Values estimated by a neural network for known or invented materials (not first-principles results).

| Compound | Functional | Remark | Change in threshold voltage [V] |
|---|---|---|---|
| amorphous SiO2/HfO2 with an oxide layer of 75% Pr and 25% Cs | ML-r2SCAN meta-GGA | a learned potential made the glass; this method failed a lab check; the HfO2 is largely crystalline | -0.929 |
| amorphous SiO2/HfO2 with a mixed-oxide dipole layer (75% Ce, 25% Ac) | ML-r2SCAN meta-GGA | a learned potential made the glass; this method failed a lab check; the HfO2 is largely crystalline | -0.512 |